Pd3RhBa2Ge4 (space group P-4m2) by ML-r2SCAN => product of resistivity and electron mean free path along the least favourable axis 52 ×10⁻¹⁶ Ω m²
Au8Rh2V (space group C2/m) by ML-r2SCAN => electronic DOS g(EF) 0.548 per eV per atom
Al8Si3N4 (space group R-3m) by ML-r2SCAN => specific heat cv at 298 K 0.796 kJ/(kg K)
FeSbO4 (space group I41md) by ML-r2SCAN => F_vib including zero-point energy at 600 K -24 meV per atom
a-(La2O3)0.37(TeO2)0.63 by ML-r²SCAN+rVV10 (remark: a learned potential made the glass) => mean cationic coordination number ⟨CN⟩ 5.59
Ga2V2YSb3O14 (space group P21/c) by ML-r2SCAN => formation energy with SOC -2.20 eV atom⁻¹
GaCo2MnN (space group P4/mmm) by ML-r2SCAN => total solar absorptance of an opaque surface 49.7 %
Ta6CsS8 (space group P4/mmm) by ML-r2SCAN => C_abs/V of a small sphere in water (700–1350 nm) 3.72 μm²/μm³